Rough figures, taken from calculations and perturbed at random

Formula  Space group  Case  Functional  Remark  Result
4H-SiC  -  F on C's site next to P on C's site  approximate HSE06  at or just beyond a band edge in HSE06  0/-1 ionization level above the VBM 2.84 eV
BN  F-43m  Ge on interstitial sites, q = +2, zinc-blende  approximate r2SCAN  -  long-range migration barrier (in all three dimensions) 4.45 eV
θ-Al2O3  -  complex of Mg on the Al site and a H_i interstitial  approximate HSE06  -  fixed-charge binding energy for Mg_Al(-1) + H_i(+1) → Mg_Al–H_i(0) 1.06 eV
bulk 2H-WS2  -  Cl on S's site next to Re on W's site  approximate HSE06  the donor level of Re_W is probably too deep  binding energy associated with Cl_S(+1) + Re_W(0) → Cl_S–Re_W(+1) 0.46 eV
β-Ga2O3  -  Be_Ga-Zn_Ga pair  approximate HSE06  the host may rearrange around Be_Ga–Zn_Ga(+1)  thermodynamic +1/0 level above the valence band 0.57 eV
wurtzite ZnO  P63mc  interstitial H next to interstitial H  approximate HSE06  -  +2/0 transition level relative to the CBM (downward) 0.34 eV
α-quartz SiO2  -  one N atom in place of a host O atom with substitutional Al on the Si site as its nearest neighbour  approximate HSE06  -  binding energy (attraction positive) for Al_Si(0) + N_O(0) → Al_Si–N_O(0) 1.06 eV
monoclinic ZrO2  P21/c  Ge on Zr's site next to Si on Zr's site  approximate HSE06  -  ε(+1/0) above the valence band maximum 1.31 eV
C  Fd-3m  mobile interstitial Co [0], diamond-cubic, unpaired electrons: 1  approximate HSE06  -  migration barrier (in all three dimensions) 1.16 eV
2H-MoS2  -  Nb-on-Mo substitution adjacent to the P_S substitutional defect  approximate HSE06  -  position of the 0/-1 level above the VBM -0.49 eV
orthorhombic Si2N2O  -  phosphorus replacing a silicon atom  approximate HSE06  -  +1/-1 level relative to the VBM 4.36 eV
HfZrO4  Pc  Ta on Hf's site next to a vacancy of Hf, an ordered alloy  approximate HSE06  the host may rearrange around Ta_Hf–v_Hf(0); the host may rearrange around v_Hf(-1); v_Hf can rearrange into a lower defect  pair binding energy at total charge 0 0.12 eV
hexagonal La2O3  -  Hf-on-La substitution immediately neighbouring a single H interstitial  approximate HSE06  a level of Hf_La–H_i(-1) may be missing; a level of Hf_La(0) may be missing  binding energy of the complex formed via Hf_La(0) + H_i(-1) → Hf_La–H_i(-1) 0.5 eV
baddeleyite-type HfO2  -  complex of a La_Hf substitution and a H interstitial  approximate HSE06  the host may rearrange around La_Hf–H_i(+2); the host may rearrange around La_Hf(+2)  binding energy (positive if they attract) (Fermi level at the host's own trapped hole's level) 0.05 eV
zinc-blende GaP  -  complex of a nitrogen atom occupying a phosphorus site and nitrogen in place of one phosphorus atom  approximate HSE06  -  binding energy of the complex formed via N_P(0) + N_P(0) → N_P–N_P(0) -0.01 eV
rutile SnO2  -  complex of Zn on the Sn site and a Zn atom occupying a Sn site  approximate HSE06  the host may rearrange around Zn_Sn–Zn_Sn(-1)  association energy for Zn_Sn(-1) + Zn_Sn(0) → Zn_Sn–Zn_Sn(-1) 1.33 eV
hafnon, HfSiO4  -  nearest-neighbour configuration of N substituting for O and substitutional P on the Si site  approximate HSE06  N_O–P_Si(+5) may not be converged  +5/+2 level, VBM-referenced 0.76 eV
2H-AlN  -  As replacing a N atom  approximate HSE06  As_N can rearrange into a lower defect  ε(+1/0) above the valence band maximum 1.45 eV
rhombohedral LiTaO3  -  Cl interstitial in the +1 charge state  approximate r2SCAN  -  long-range migration barrier (in all three dimensions) 1.06 eV
zinc-blende CdTe  F-43m  nearest-neighbour pair of the Cd vacancy and the Br-on-Te substitution  approximate HSE06  -  energy gain upon Br_Te(+1) + v_Cd(0) → Br_Te–v_Cd(+1) 0.56 eV
zinc-blende GaAs  F-43m  Zn on Ga's site next to a vacancy of As  approximate HSE06  v_As can rearrange into a lower defect  equilibrium binding energy at the valence band's top 1.24 eV
wurtzite GaN  P63mc  Ca_Ga substitution paired with silicon in place of one gallium atom  approximate HSE06  -  pair binding energy (Ca_Ga(-1) + Si_Ga(+1) → Ca_Ga–Si_Ga(0)) 0.68 eV
fluorite CaF2  -  one La atom in place of a host Ca atom paired with the Y_Ca substitutional defect at nearest-neighbour distance  approximate HSE06  the host may rearrange around La_Ca–Y_Ca(0)  binding energy (positive if they attract) (between neutral defects) 0.37 eV
GeO2  P42/mnm  interstitial In, q = +3, rutile  approximate HSE06  In r2SCAN a form with the displaced host atom further from the guest, or the host further rearranged, lies up to 0.5 eV below the lowest compact form  migration enthalpy (along [0 0 1]) 0.66 eV